Surrogate-model predictions

Crystal, Symmetry, System, Functional, Remark, Result
α-quartz SiO2, -, nearest-neighbor pair of Zr replacing a Si atom and a Br_O substitution, ML-predicted HSE06, shallow levels aren't counted, transition level for +1/-1 relative to the VBM 5.55 eV
HfZrO4, Pc, "vacancy on the O sublattice as a nearest neighbour of the Na_i defect, an ordered alloy", ML-estimated HSE06, -, stabilization energy of the pair in v_O(-2) + Na_i(+1) → v_O–Na_i(-1) 1.37 eV